Estimated by a model fitted to DFT

compound  theory  remark  W_sep [J m⁻²]
P6/mmm TaB2(10-11) on Pm-3n Nb3Pt(110)  estimated r2SCAN+rVV10  -  4.31
Pt(001)–NbSi2(0001) interface  estimated r2SCAN+rVV10  this method has passed no lab check, and failed one on pairs that react  5.02
Ti4O5(001) deposited on TiAlN2(001) [rock salt (100)]  estimated r2SCAN+rVV10  -  3.77
Pt(111)–Zr-terminated ZrB2(0001) interface  estimated r2SCAN+rVV10  this method has passed no lab check, and failed one on pairs that react  6.05